Properties predicted by machine learning for known or invented materials (not simulated directly)

We ran ML-r2SCAN+rVV10 on monolayer PdSe2 on NiSi2(111) and found that its unrelaxed work of separation is 1.84 J/m².
We ran ML-r2SCAN+rVV10 on the Sn(101)/monolayer α-In2Se3 (tetrahedral In down) contact and found that its unrelaxed work of separation is 0.28 J/m².
We ran ML-r2SCAN+rVV10 on monolayer MoTe2 on ZrSiTe and found that its unrelaxed work of separation is 0.29 J/m².
We ran ML-r2SCAN+rVV10 on the AuIn2(111)/monolayer phosphorene contact and found that its unrelaxed work of separation is 0.59 J/m².
We ran ML-r2SCAN+rVV10 on the Pb(100)/monolayer PbI2 contact and found that its unrelaxed work of separation is 0.22 J/m².
When the Os(0001)/monolayer PbI2 contact is calculated with ML-r2SCAN+rVV10, the unrelaxed work of separation is 0.61 J/m².
We ran ML-r2SCAN+rVV10 on the RuAl(110)/monolayer InSe contact and found that its unrelaxed work of separation is 2.50 J/m².
We ran ML-r2SCAN+rVV10 on the Pb(111)/monolayer ZrS3 contact and found that its unrelaxed work of separation is 0.42 J/m².
We ran ML-r2SCAN+rVV10 on the ZrN(100)/monolayer GaS contact and found that its unrelaxed work of separation is 1.45 J/m².
We ran ML-r2SCAN+rVV10 on monolayer SnSe2 on Rh(110) and found that its unrelaxed work of separation is 4.80 J/m².
When monolayer ZrS2 on Y(0001) is calculated with ML-r2SCAN+rVV10, the unrelaxed work of separation is 3.01 J/m².
When monolayer WSe2 on Ag(100) is calculated with ML-r2SCAN+rVV10, the unrelaxed work of separation is 0.68 J/m².
When monolayer HfSe2 on Co(0001) is calculated with ML-r2SCAN+rVV10, the unrelaxed work of separation is 1.03 J/m².
We ran ML-r2SCAN+rVV10 on the Mo(110)/monolayer Bi2Te3 contact and found that its unrelaxed work of separation is 3.06 J/m².
When the Ca2N/monolayer HfS2 contact is calculated with ML-r2SCAN+rVV10, the unrelaxed work of separation is 2.13 J/m².
When monolayer GaS on Fe(110) is calculated with ML-r2SCAN+rVV10, the unrelaxed work of separation is 1.14 J/m².
We ran ML-r2SCAN+rVV10 on the TaC(100)/monolayer PtTe2 contact and found that its unrelaxed work of separation is 0.96 J/m².
When the In(001)/monolayer BiOI contact is calculated with ML-r2SCAN+rVV10, the unrelaxed work of separation is 0.30 J/m².
When the NbS2/monolayer Bi2Se3 contact is calculated with ML-r2SCAN+rVV10, the unrelaxed work of separation is 0.27 J/m².
We ran ML-r2SCAN+rVV10 on the Ti3C2Cl2/monolayer GaTe contact and found that its unrelaxed work of separation is 0.21 J/m².
When the RuO2(110)/monolayer GeS contact is calculated with ML-r2SCAN+rVV10, the unrelaxed work of separation is 2.06 J/m².
We ran ML-r2SCAN+rVV10 on the Hf(10-10)/monolayer GaTe contact and found that its unrelaxed work of separation is 3.92 J/m².
When the NbSe2/monolayer WSSe (S side down) contact is calculated with ML-r2SCAN+rVV10, the unrelaxed work of separation is 0.30 J/m².
We ran ML-r2SCAN+rVV10 on the Sn(101)/monolayer ZrS2 contact and found that its unrelaxed work of separation is 0.47 J/m².
We ran ML-r2SCAN+rVV10 on the Zr(0001)/monolayer InSe contact and found that its unrelaxed work of separation is 4.92 J/m².
We ran ML-r2SCAN+rVV10 on monolayer ZrSe2 on CuZn(110) and found that its unrelaxed work of separation is 0.69 J/m².
When the Ir(100)/monolayer MoSe2 contact is calculated with ML-r2SCAN+rVV10, the unrelaxed work of separation is 1.51 J/m².
When the IrTe2/monolayer HfSe2 contact is calculated with ML-r2SCAN+rVV10, the unrelaxed work of separation is 0.28 J/m².
When monolayer arsenene on Zn(0001) is calculated with ML-r2SCAN+rVV10, the unrelaxed work of separation is 0.47 J/m².
We ran ML-r2SCAN+rVV10 on the HfTe2/monolayer WS2 contact and found that its unrelaxed work of separation is 0.26 J/m².
When the Cd(0001)/monolayer MoSe2 contact is calculated with ML-r2SCAN+rVV10, the unrelaxed work of separation is 0.47 J/m².
When monolayer GaTe on As(01-12) is calculated with ML-r2SCAN+rVV10, the unrelaxed work of separation is 0.28 J/m².